* Sr5B4TeO14 (space group P4/mnc): ML-r2SCAN+rVV10 isotope-pure κ_ph at room temperature, averaged over directions (BTE, r2SCAN) 1.1 W/m·K
* GdGeNbO6 (space group P4_2nm), T = 300 K: ML-DFT (r2SCAN) lattice thermal conductivity without isotope scattering 6 W/m·K
* MgZnSiSb2P2 (space group P-1), temperature: 300: ML-r2SCAN+rVV10 isotope-pure κ_ph at room temperature, averaged over directions (BTE, r2SCAN) 4 W/m·K
* CaInAlF6 (space group Pmmn), T = 300 K: ML-DFT (r2SCAN) lattice thermal conductivity without isotope scattering 1.1 W/m·K
* FrYSe2 (space group P2_1/c), T = 300 K: ML-r2SCAN+rVV10 lattice thermal conductivity without isotope scattering 1.0 W/m·K
* Al4SiTe6Se2 (space group Cmce), at 300 K: ML-DFT (r2SCAN) lattice thermal conductivity without isotope scattering 2.0 W/m·K
* RbKSiTeS2 (space group C2/m), temperature: 300: ML-r2SCAN+rVV10 isotope-pure κ_ph at room temperature, averaged over directions (BTE, r2SCAN) 0.5 W/m·K
* ordered Cs0.4K0.6ZnAs (space group P-1), temperature: 300: ML-r2SCAN+rVV10 isotope-pure κ_ph at room temperature, averaged over directions (BTE, r2SCAN) 0.9 W/m·K
* Ag47BiS24 (space group Amm2), T = 300 K: ML-DFT (r2SCAN) lattice thermal conductivity without isotope scattering 0.31 W/m·K
* Sr7MgPd2O12 (space group R32), T = 300 K: ML-DFT (r2SCAN) lattice thermal conductivity without isotope scattering 4 W/m·K
* La2MnZrO6 (space group P-1), T = 300 K: ML-r2SCAN+U lattice thermal conductivity without isotope scattering 3.0 W/m·K
* Sr6BiRh(BO3)6 (space group P4/mmm), T = 300 K: ML-DFT (r2SCAN) lattice thermal conductivity without isotope scattering 1.6 W/m·K